Approximate values: calculated results with some random noise added.

The E_bind (isolated defects minus complex) for neutral pair from neutral constituents for a complex of Cl substituting for O and Sn substituting for Ga in β-Ga2O3 (C2/m), according to approximate HSE, is about -1.04 eV.
What does approximate r²SCAN give for the grain-boundary segregation free energy ΔG_seg of Ta with Li in solid solution (650 K)? about -1.07 eV.
For a complex of Ge substituting for In and N substituting for O in c-In2O3, the metastable transition level ε(+4/+3) measured from the VBM expected from approximate r²SCAN is about -0.2 eV.
Applied to a-Al0.9Si0.1O1.13N0.28 on a GaN substrate (remark: a learned potential made the glass; this method failed a lab check: barrier for electrons), approximate r2SCAN with hybrid band edges gives the electron injection barrier as 2.7 eV.
Evaluating the segregation energy from bulk Si0.5Ge0.5 for Ga_Ge or Ga_Si at the Si0.5Ge0.5/Ge(001) heterointerface (incorporated dose: 0.78x10^14 at/cm2) (remark: the alloy is an ordered stand-in) with approximate r²SCAN gives -0.15 eV.
Density functional theory with approximate r²SCAN puts the segregation energy from bulk InP for In0.5Ga0.5As on InP(001) with H incorporated interstitially at the interface (incorporated dose: 1.43x10^14 at/cm2) at about 0.0 eV.
Question: For the HgxCd1−xS (x = 0.6875)/ZnxCd1−xSe (x = 0.5625) heterojunction on a (001) Hg0.25Cd0.75S substrate, what is the valence band offset E_v(Hg0.6875Cd0.3125S) − E_v(Zn0.5625Cd0.4375Se) in approximate HSE06 + spin-orbit coupling? Answer: about -0.15 eV.
Density functional theory with approximate r²SCAN puts the band offset shift (InAs − GaSb) for B_Ga at the InAs/GaSb(001) interface (incorporated dose: 0.66x10^14 at/cm2) at about 0.00 eV.
We consider Mo with Cl in solid solution (500 K), for which the approximate r²SCAN minimum segregation energy is -3.40 eV.
The table lists the approximate r²SCAN segregation energy from bulk GaN for S_N at the In0.25Ga0.75N/GaN(0001) interface (incorporated dose: 2.85x10^14 at/cm2) as -0.45 eV.
The conduction band offset E_c(SrTa2O6) − E_c(MgSe) for cubic MgSe (100) covered by α-SrTa2O6 (100), according to approximate r2SCAN+rVV10 with HSE06 band edges, is -1.4 eV.
System: a film of Hf3Rh5 on AlGaN2 (0001) (remark: this method failed its lab check); functional: approximate r2SCAN with HSE06 band edges; p-type barrier height: about 2.1 eV.
The valence band offset E_v(AlTaO4) − E_v(HgCdTe2) obtained with approximate r2SCAN+rVV10 with HSE06 band edges for tetragonal HgCdTe2 (001) [zincblende (100)] covered by orthorhombic AlTaO4 (010) is about -1.77 eV.
Within the approximate r²SCAN approximation, the upper bound to the energy barrier for migration in three dimensions for diffusion of interstitial Co in ZrO2 (P21/c, monoclinic, charge state +2, unpaired electrons: 1) (remark: If the spin changes on the way, to 3 unpaired electrons, the barrier in r2SCAN could be as low as 2.90 eV; If the spin changes on the way, to 3 unpaired electrons, the barrier in HSE06 could be as low as 2.59 eV) takes the value 3.38 eV.
The 3D migration barrier for diffusion of interstitial Ar in Ge (Fd-3m, diamond-cubic, charge state 0), according to approximate HSE, is 1.4 eV.
The approximate r²SCAN value of the ΔE for impurity transfer (bulk Ge → bulk GaAs) for F as an interstitial at the interface of GaAs on Ge(110) (1.46×10¹⁴ per cm²) is about -0.2 eV.
The short answer is that the approximate r²SCAN ideal work of separation with unrelaxed surfaces for a crystalline Cu3Ir/a-HfO2 gate stack (remark: a learned potential made the glass) is about 1.6 J m-2.
